Crystal & Symmetry & System & Functional & Remark & Result \\
\hline
MgAl$_{2}$GeN$_{4}$ & I$\bar{4}$2m & aluminum on the germanium site (Al$_\text{Ge}$), defect formation energy minimized over growth conditions & ML-r2SCAN with HSE06 band edges & further charges may be stable & formation energy with Fermi level in mid gap 0.7 eV \\
SiO$_{2}$ (silicon(IV) oxide) & Ibam & zinc substitutional on silicon (Zn$_\text{Si}$) & an ML model of the study of a defect (r2SCAN, against HSE06's band edges, with one trapped carrier's self-interaction removed) & further charges may be stable & defect's formation energy in mid-gap, under the growth that favours it 2.9 eV \\
ordered BeTe$_{0.75}$Se$_{0.25}$ & P$\bar{4}$m2 & germanium substitutional on selenium (Ge$_\text{Se}$) & an ML model of the study of a defect (r2SCAN, against HSE06's band edges) & further charges may be stable & defect's formation energy in mid-gap, under the growth that favours it 1.9 eV \\
Ba2TiO4 & P4322 & interstitial Ti & an ML model of the study of a defect (r2SCAN, against HSE06's band edges) & further charges may be stable & defect's formation energy in mid-gap, under the growth that favours it -1.0 eV \\
silver titanium selenide (Ag$_{2}$TiSe$_{3}$) & C2/m & titanium on the silver site (Ti$_\text{Ag}$), defect formation energy minimized over growth conditions & ML-r2SCAN with HSE06 band edges & further charges may be stable & formation energy with Fermi level in mid gap 1.1 eV \\
ordered Ti$_{0.75}$Hf$_{0.25}$O$_{2}$ & P2 & interstitial nickel (Ni$_\text{i}$) & an ML model of the study of a defect (r2SCAN, against HSE06's band edges) & further charges may be stable & defect's formation energy in mid-gap, under the growth that favours it -0.8 eV \\
PtP$_{2}$O$_{6}$ & Pmna & barium substitutional on oxygen (Ba$_\text{O}$), defect formation energy minimized over growth conditions & ML-r2SCAN with HSE06 band edges & further charges may be stable & formation energy with Fermi level in mid gap 5.1 eV \\
sodium scandium sulfide (NaScS$_{2}$) & R$\bar{3}$m & phosphorus substitutional on sodium (P$_\text{Na}$), defect formation energy minimized over growth conditions & ML-r2SCAN+rVV10 with HSE06 band edges & further charges may be stable & formation energy with Fermi level in mid gap 1.3 eV \\
C$_{9}$H$_{7}$FeO$_{4}$ & P$\bar{1}$ & nitrogen substitutional on hydrogen (N$_\text{H}$), defect formation energy minimized over growth conditions & ML-r2SCAN with HSE06 band edges & further charges may be stable & formation energy with Fermi level in mid gap 0.9 eV \\
calcium hafnium tin oxide (Ca$_{2}$HfSnO$_{6}$) & P2$_{1}$/c & vanadium substitutional on tin, defect formation energy minimized over growth conditions & ML-r2SCAN with HSE06 band edges & further charges may be stable & formation energy with Fermi level in mid gap 0.5 eV \\
strontium bismuth oxide (SrBi$_{2}$O$_{4}$) & C2/m & lead substitutional on bismuth (Pb$_\text{Bi}$), defect formation energy minimized over growth conditions & ML-r2SCAN+rVV10 with HSE06 band edges & further charges may be stable & formation energy with Fermi level in mid gap 0.4 eV \\
cadmium tantalum nitride (Cd$_{2}$TaN$_{3}$) & Cmc2$_{1}$ & interstitial nitrogen (N$_\text{i}$) & an ML model of the study of a defect (r2SCAN, against HSE06's band edges) & further charges may be stable & defect's formation energy in mid-gap, under the growth that favours it 3.0 eV \\
ordered Hg$_{0.5}$Cd$_{0.5}$Te & P$\bar{4}$m2 & iron substitutional on cadmium (Fe$_\text{Cd}$), defect formation energy minimized over growth conditions & ML-r2SCAN+rVV10 with HSE06 band edges & further charges may be stable & formation energy with Fermi level in mid gap 0.4 eV \\
Sn2TeS & R3m & Sb on Sn's site, in the growth that favours it most & ML-r2SCAN+rVV10 with HSE06 band edges & further charges may be stable & formation energy with Fermi level in mid gap 0.4 eV \\
manganese hafnium selenide (Mn$_{2}$HfSe$_{4}$) & C2/m & interstitial selenium (Se$_\text{i}$), defect formation energy minimized over growth conditions & ML-r2SCAN+rVV10 with HSE06 band edges & further charges may be stable & formation energy with Fermi level in mid gap 1.6 eV \\
K$_{4}$Cu$_{2}$Te$_{2}$S & I$\bar{4}$2m & missing sulfur atom (v$_\text{S}$), defect formation energy minimized over growth conditions & ML-r2SCAN with HSE06 band edges & further charges may be stable & formation energy with Fermi level in mid gap 1.9 eV \\
zinc beryllium oxide (ZnBeO$_{2}$) & Pna2$_{1}$ & interstitial iron (Fe$_\text{i}$) & an ML model of the study of a defect (r2SCAN, against HSE06's band edges) & further charges may be stable & defect's formation energy in mid-gap, under the growth that favours it 3.6 eV \\
Mg$_{2}$PN$_{3}$ & Cmc2$_{1}$ & palladium substitutional on phosphorus (Pd$_\text{P}$) & an ML model of the study of a defect (r2SCAN, against HSE06's band edges, with one trapped carrier's self-interaction removed) & further charges may be stable & defect's formation energy in mid-gap, under the growth that favours it 5.3 eV \\
HfMo$_{2}$O$_{8}$ (hafnium molybdate) & C2/c & nitrogen substitutional on oxygen (N$_\text{O}$), defect formation energy minimized over growth conditions & ML-r2SCAN with HSE06 band edges & further charges may be stable & formation energy with Fermi level in mid gap 3.9 eV \\
radium gallium niobium oxide (Ra$_{2}$GaNbO$_{6}$) & Fm$\bar{3}$m & cesium substitutional on radium (Cs$_\text{Ra}$), defect formation energy minimized over growth conditions & ML-r2SCAN with HSE06 band edges & further charges may be stable & formation energy with Fermi level in mid gap 0.8 eV \\
BeHgSe2 & R3m & La on Hg's site, in the growth that favours it most & ML-r2SCAN+rVV10 with HSE06 band edges & further charges may be stable & formation energy with Fermi level in mid gap 1.7 eV \\
ZnGeP$_{2}$ (zinc germanium diphosphide) & I$\bar{4}$2d & iridium substitutional on germanium (Ir$_\text{Ge}$) & an ML model of the study of a defect (r2SCAN, against HSE06's band edges) & further charges may be stable & defect's formation energy in mid-gap, under the growth that favours it 2.5 eV \\
LiAc$_{2}$La$_{2}$TaAs$_{2}$O$_{14}$ & P2$_{1}$/c & missing lithium atom (v$_\text{Li}$), defect formation energy minimized over growth conditions & ML-r2SCAN with HSE06 band edges & further charges may be stable & formation energy with Fermi level in mid gap 0.1 eV \\
titanium platinum oxide (TiPt$_{3}$O$_{8}$) & Fmmm & interstitial nickel (Ni$_\text{i}$) & an ML model of the study of a defect (r2SCAN, against HSE06's band edges) & further charges may be stable & defect's formation energy in mid-gap, under the growth that favours it 1.9 eV \\
SrSiO3 & Pm-3m & C on O's site & an ML model of the study of a defect (r2SCAN, against HSE06's band edges) & further charges may be stable & defect's formation energy in mid-gap, under the growth that favours it 4.1 eV \\
SrTm2Se4 & Pnma & Mg on Tm's site, in the growth that favours it most & ML-r2SCAN+rVV10 with HSE06 band edges & further charges may be stable & formation energy with Fermi level in mid gap 0.1 eV \\
Cu$_{2}$HgSiTe$_{3}$Se & Cm & gallium substitutional on silicon (Ga$_\text{Si}$), defect formation energy minimized over growth conditions & ML-r2SCAN+rVV10 with HSE06 band edges & further charges may be stable & formation energy with Fermi level in mid gap 0.2 eV \\
BaFe4O7 & Pnma & interstitial Fe, in the growth that favours it most & ML-r2SCAN with HSE06 band edges & further charges may be stable & formation energy with Fermi level in mid gap 1.4 eV \\
C$_{13}$H$_{16}$Br$_{2}$Zr & P$\bar{1}$ & oxygen substitutional on bromine (O$_\text{Br}$) & an ML model of the study of a defect (r2SCAN+rVV10, against HSE06's band edges, with one trapped carrier's self-interaction removed) & further charges may be stable & defect's formation energy in mid-gap, under the growth that favours it 1.7 eV \\
Li$_{2}$BeGeS$_{4}$ & Pna2$_{1}$ & interstitial sulfur (S$_\text{i}$), defect formation energy minimized over growth conditions & ML-r2SCAN+rVV10 with HSE06 band edges & further charges may be stable & formation energy with Fermi level in mid gap 1.6 eV \\
AgBiP2Se6 & R3 & Ho on Bi's site, in the growth that favours it most & ML-r2SCAN+rVV10 with HSE06 band edges & further charges may be stable & formation energy with Fermi level in mid gap 0.1 eV \\
MgCdSn2As4 & I-4 & Li on Mg's site, in the growth that favours it most & ML-r2SCAN+rVV10 with HSE06 band edges & further charges may be stable & formation energy with Fermi level in mid gap 0.6 eV \\